{"formula": "NdBiOSe2", "sg": "No. 196", "xc": "ML-r2SCAN+D4", "remark": "4f levels left out", "estimated band gap [eV]": 1.57}
{"formula": "copper gold niobium telluride (Cu2AuNbTe4)", "sg": "No. 111", "case": "temperature: 300", "xc": "ML-r2SCAN+rVV10", "mean lattice thermal conductivity with one isotope of each element at 300 K by the Boltzmann equation in r2SCAN [W/(m K)]": 3.7}